Machine-learning estimates, not calculations

crystal, symmetry, system, functional, remark, result
bixbyite Sc2O3, -, complex of Ca replacing a Sc atom and Na on the Sc site, estimated HSE06, -, binding energy (positive if they attract) (Ca_Sc(-1) + Na_Sc(-2) → Ca_Sc–Na_Sc(-3)) -0.47 eV
carbon, No. 227, substitutional magnesium impurity neighboring interstitial vanadium, ML-estimated HSE06, shallow levels aren't counted, ε(1+/0) − Ev 2.14 eV
ZrO2, P21/c, "diffusing B interstitials in the -1 charge state, monoclinic", ML-HSE06, -, long-range migration barrier 1.76 eV
4H-SiC, P63mc, Fe on Si's site next to interstitial Cu, estimated HSE06, -, charge-conserving binding energy for Fe_Si(0) + Cu_i(+1) → Fe_Si–Cu_i(+1) 0.74 eV
monoclinic HfO2, -, 1NN complex of Lu occupying one Hf site with Sn at a site normally held by Hf, ML-estimated HSE06, shallow levels aren't counted, position of the +1/0 level above the VBM 0.24 eV
zinc-blende SiGe, -, "interstitial Fe next to interstitial Ge, an ordered alloy", surrogate HSE06, -, binding energy of the 0 complex 0.61 eV
bulk 2H-MoS2, -, single Cl interstitial and the V_S defect on neighbouring sites, estimated HSE06, -, binding energy evaluated at mid-gap 2.02 eV
wurtzite GaN, -, complex of Mg at a site normally held by Ga and interstitial C at nearest-neighbour separation, ML-predicted HSE06, -, binding energy of the complex formed via Mg_Ga(-1) + C_i(+2) → Mg_Ga–C_i(+1) 1.54 eV